These calculated values have been blurred a little, so none is exact

crystal	symmetry	system	functional	remark	result
CuAu-I ordered InGaAs2	P-4m2	S on As's site next to a vacancy of Ga, an ordered alloy	approximate HSE06 hybrid DFT	v_Ga can rearrange into a lower defect	binding energy (positive if they attract) (S_As(+1) + v_Ga(-2) → S_As–v_Ga(-1)) 1.11 eV
monoclinic ZrO2	P21/c	Al on Zr's site next to Ge on Zr's site	approximate HSE06 hybrid DFT	the host may rearrange around Al_Zr–Ge_Zr(+2); the host may rearrange around Al_Zr(+1)	binding energy (positive if they attract) (Al_Zr(+1) + Ge_Zr(+1) → Al_Zr–Ge_Zr(+2)) 0.44 eV